Values estimated by a neural network for real and hypothetical materials (not simulated directly):

We ran ML-DFT (r2SCAN) on Al₆Ge₃Se₂S [Pna2₁] and found that its modulus of rigidity is 35 GPa. We ran ML-DFT (r2SCAN) on CsYbAs₃ [I4/mcm] and found that its modulus of rigidity is 16 GPa. We ran ML-r2SCAN+rVV10 on Ag2Ge3S4 [P-1] and found that its modulus of rigidity is 16 GPa. When Sc₄Ti₅InCu₂Rh₄ [Amm2] is calculated with ML-DFT (r2SCAN), the modulus of rigidity is 47 GPa. When Zr₆RhPt [P4/mmm] is calculated with ML-DFT (r2SCAN), the modulus of rigidity is 41 GPa. We ran ML-DFT (r2SCAN) on Mg2CoBi [P4/mmm] and found that its modulus of rigidity is 19 GPa. When Ba2PbS3 [Cmcm] is calculated with ML-r2SCAN+rVV10, the modulus of rigidity is 18 GPa. We ran ML-DFT-PBEsol on Ta2As [P4/nmm] and found that its modulus of rigidity is 67 GPa. We ran ML-DFT-PBEsol on Mg₅Ta₅Si₂Sn₃ [P6̄m2] and found that its modulus of rigidity is 48 GPa. When Na₂CaCl₄ [I4/mmm] is calculated with ML-r2SCAN+rVV10, the modulus of rigidity is 12 GPa. We ran ML-r2SCAN+rVV10 on Ho₂NbGaS₃ [P6₃22] and found that its modulus of rigidity is 57 GPa. We ran ML-DFT (r2SCAN) on Hf₇Mn₈AlGe₈ [F4̄3m] and found that its modulus of rigidity is 75 GPa. We ran ML-DFT (r2SCAN) on Mn₆Si₂C [P4/mmm] and found that its modulus of rigidity is 83 GPa. We ran ML-r2SCAN+U+rVV10 on CuZn₄O₅ [I4̄] and found that its modulus of rigidity is 33 GPa. We ran ML-r2SCAN+rVV10 on TeGeV₂O₆ [R3] and found that its modulus of rigidity is 46 GPa. When PIr2C2 [I4/mmm] is calculated with ML-DFT (r2SCAN), the modulus of rigidity is 118 GPa.